{"formula": "Cr (110)/sinoite-structured Si₂N₂O (110) interface", "xc": "ML-r²SCAN+rVV10", "remark": "this method failed a lab check", "work of adhesion (at most twice the metal's surface energy) [J/m²]": 2.48}
{"formula": "Ba (110)/ZrO2-terminated cubic perovskite-structured BaZrO₃ (001) interface", "xc": "ML-r²SCAN+rVV10", "remark": "this method failed a lab check", "work of adhesion (at most twice the metal's surface energy) [J/m²]": 0.82}
{"formula": "Fe(110) on Hf-ended HfB2(0001) (aluminium diboride structure)", "xc": "ML-r²SCAN+rVV10", "remark": "this method failed a lab check", "work of adhesion (at most twice the metal's surface energy) [J/m²]": 4.84}
{"formula": "Ir(111) on NaCl(001) (rock salt structure)", "xc": "ML-r²SCAN+rVV10", "remark": "this method failed a lab check", "work of adhesion (at most twice the metal's surface energy) [J/m²]": 0.476}
{"formula": "Rh (001)/Al₂O₃ (0001) (corundum type) interface", "xc": "ML-r²SCAN+rVV10", "remark": "this method failed a lab check", "work of adhesion (at most twice the metal's surface energy) [J/m²]": 1.55}
{"formula": "W (110)/rutile-structured RuO₂ (101) interface", "xc": "ML-r²SCAN+rVV10", "remark": "this method failed a lab check", "work of adhesion (at most twice the metal's surface energy) [J/m²]": 4.56}
{"formula": "Rh (111)/Fe2P-structured Pd₂Si (0001) interface", "xc": "ML-r²SCAN+rVV10", "remark": "this method failed a lab check", "work of adhesion (at most twice the metal's surface energy) [J/m²]": 3.70}
{"formula": "Au (001)/Fe2P-structured Pd₂Si (0001) interface", "xc": "ML-r²SCAN+rVV10", "remark": "this method failed a lab check", "work of adhesion (at most twice the metal's surface energy) [J/m²]": 2.54}
{"formula": "Ir(111) on Ti-ended Ti2GaC(0001) (211 MAX structure)", "xc": "ML-r²SCAN+rVV10", "remark": "this method failed a lab check", "work of adhesion (at most twice the metal's surface energy) [J/m²]": 6.0}
{"formula": "Ir (111)/tugarinovite-structured WO₂ (111) interface", "xc": "ML-r²SCAN+rVV10", "remark": "this method failed a lab check", "work of adhesion (at most twice the metal's surface energy) [J/m²]": 2.22}
{"formula": "NiAl (110)/fluorite-structured CaF₂ (110) interface", "xc": "ML-r²SCAN+rVV10", "remark": "this method failed a lab check", "work of adhesion (at most twice the metal's surface energy) [J/m²]": 0.59}
{"formula": "Y (0001)/rock salt-structured NaF (110) interface", "xc": "ML-r²SCAN+rVV10", "remark": "this method failed a lab check", "work of adhesion (at most twice the metal's surface energy) [J/m²]": 0.92}
{"formula": "W (110)/anti-rutile-structured Ti₂N (101) interface", "xc": "ML-r²SCAN+rVV10", "remark": "this method failed a lab check", "work of adhesion (at most twice the metal's surface energy) [J/m²]": 3.82}
{"formula": "Pb (111)/anti-CdI2-structured Nb₂C (01−12) interface", "xc": "ML-r²SCAN+rVV10", "remark": "this method failed a lab check", "work of adhesion (at most twice the metal's surface energy) [J/m²]": 0.93}
{"formula": "TiAl (101)/thortveitite-structured Sc₂Si₂O₇ (110) interface", "xc": "ML-r²SCAN+rVV10", "remark": "this method failed a lab check", "work of adhesion (at most twice the metal's surface energy) [J/m²]": 1.16}
{"formula": "Cr (110)/thortveitite-structured Sc₂Si₂O₇ (111) interface", "xc": "ML-r²SCAN+rVV10", "remark": "this method failed a lab check", "work of adhesion (at most twice the metal's surface energy) [J/m²]": 1.60}
{"formula": "Pt (111)/rock salt-structured NaCl (110) interface", "xc": "ML-r²SCAN+rVV10", "remark": "this method failed a lab check", "work of adhesion (at most twice the metal's surface energy) [J/m²]": 0.63}
{"formula": "Ca (111)/Al-terminated 211 MAX-structured Ta₂AlC (0001) interface", "xc": "ML-r²SCAN+rVV10", "remark": "this method failed a lab check", "work of adhesion (at most twice the metal's surface energy) [J/m²]": 1.13}
{"formula": "Tl(0001) on IrO2(110) (rutile structure)", "xc": "ML-r²SCAN+rVV10", "remark": "this method failed a lab check", "work of adhesion (at most twice the metal's surface energy) [J/m²]": 0.97}
{"formula": "Ir (001)/MnP-structured NiSi (111) interface", "xc": "ML-r²SCAN+rVV10", "remark": "this method failed a lab check", "work of adhesion (at most twice the metal's surface energy) [J/m²]": 4.87}
{"formula": "Ag(111) on SiC(10−10) (4H structure)", "xc": "ML-r²SCAN+rVV10", "remark": "this method failed a lab check", "work of adhesion (at most twice the metal's surface energy) [J/m²]": 2.09}
{"formula": "Co (0001)/ThH2-structured Pt₂Si (112) interface", "xc": "ML-r²SCAN+rVV10", "remark": "this method failed a lab check", "work of adhesion (at most twice the metal's surface energy) [J/m²]": 3.60}
{"formula": "Ni (111)/CrB-structured YSi (010) interface", "xc": "ML-r²SCAN+rVV10", "remark": "this method failed a lab check", "work of adhesion (at most twice the metal's surface energy) [J/m²]": 2.93}
{"formula": "Ni(001) on SrMoO4(112) (scheelite structure)", "xc": "ML-r²SCAN+rVV10", "remark": "this method failed a lab check", "work of adhesion (at most twice the metal's surface energy) [J/m²]": 1.12}
{"formula": "AgMg (110)/Sc-terminated aluminium diboride-structured ScB₂ (11−21) interface", "xc": "ML-r²SCAN+rVV10", "remark": "this method failed a lab check", "work of adhesion (at most twice the metal's surface energy) [J/m²]": 1.64}
{"formula": "Fe(110) on PtCoO2(01−12) (delafossite structure)", "xc": "ML-r²SCAN+rVV10", "remark": "this method failed a lab check", "work of adhesion (at most twice the metal's surface energy) [J/m²]": 3.30}
{"formula": "Ag (001)/SiC (11−20) (4H type) interface", "xc": "ML-r²SCAN+rVV10", "remark": "this method failed a lab check", "work of adhesion (at most twice the metal's surface energy) [J/m²]": 1.86}
{"formula": "Ir(111) on NiGe(011) (MnP structure)", "xc": "ML-r²SCAN+rVV10", "remark": "this method failed a lab check", "work of adhesion (at most twice the metal's surface energy) [J/m²]": 3.12}
{"formula": "Sn (100)/rock salt-structured NbN (110) interface", "xc": "ML-r²SCAN+rVV10", "remark": "this method failed a lab check", "work of adhesion (at most twice the metal's surface energy) [J/m²]": 1.18}
{"formula": "Os (0001)/fluorite-structured PbF₂ (111) interface", "xc": "ML-r²SCAN+rVV10", "remark": "this method failed a lab check", "work of adhesion (at most twice the metal's surface energy) [J/m²]": 0.87}
{"formula": "V (110)/rock salt-structured KBr (110) interface", "xc": "ML-r²SCAN+rVV10", "remark": "this method failed a lab check", "work of adhesion (at most twice the metal's surface energy) [J/m²]": 0.65}
{"formula": "Al (001)/rock salt-structured ZrN (001) interface", "xc": "ML-r²SCAN+rVV10", "remark": "this method failed a lab check", "work of adhesion (at most twice the metal's surface energy) [J/m²]": 1.85}